Within ML-HSE06, C on As's site in In2AsP (P-4m2) (remark: further charges may be stable) is found to have a (1+/0) thermodynamic transition level above the valence band edge of 0.01 eV.
Within ML-r²SCAN+rVV10, glassy SiTeSe (atomic ratio Si:Te:Se = 15:76:9) (remark: a learned potential made the glass) is found to have a volumetric mass density of 5.02 g/cm3.
a Sr0.5Pb0.5Zr0.75Hf0.25O3/SrTi0.75Hf0.25O3 heterostructure on a (001) SrHf0.25Ti0.75O3 substrate was studied in an ML model of a dielectric-dependent hybrid with spin–orbit coupling (remark: this method failed a lab check), where its CBO (SrHf0.25Ti0.75O3 − Sr0.5Pb0.5Zr0.75Hf0.25O3) equals -1.17 eV.
Within ML-r²SCAN+rVV10 with HSE06 band edges, Ba3V2O8(01-12) contacted by V2AlC(0001) (remark: this method failed a lab check) is found to have an electron barrier height of 0.88 eV.
a TlAlP2(110) slab (I-42d) (from the bulk band edges) was studied in ML-r2SCAN, where its ionization potential (IP) equals 5.45 eV.
RbO (I4/mcm) was studied in ML-r²SCAN+rVV10, where its electron band mass equals 0.72 m₀.
Within ML-r2SCAN, a CdSnO2(OH)2(100) slab (C2/m) is found to have an ionization potential (IP) of 6.13 eV.
CsGa3O2 (C2/m) was studied in ML-HSE06, where its estimated band gap equals 0.14 eV.
the ErNiSb(110)/AlInP2(100) [zincblende (110)] interface was studied in ML-r²SCAN+rVV10 with HSE06 band edges (remark: 4f levels left out), where its VBO (ErNiSb − AlInP2) equals 1.05 eV.
Within ML-r2SCAN, melt-quenched amorphous MoW (atomic ratio Mo:W = 83:17) (remark: a learned potential made the glass) is found to have a volumetric mass density of 11.45 g/cm3.
Within ML-r²SCAN+rVV10 with HSE06 band edges, the BaO2(001)/Ag2SO4(001) interface is found to have a VBO (BaO2 − Ag2SO4) of 0.46 eV.
Within ML-r²SCAN+rVV10 with HSE06 band edges, Mg vacancy in Mg20Te3Se15S2 (Pm) (in the growth that favours it most) (remark: further charges may be stable) is found to have a defect formation energy at mid-gap of 1.50 eV.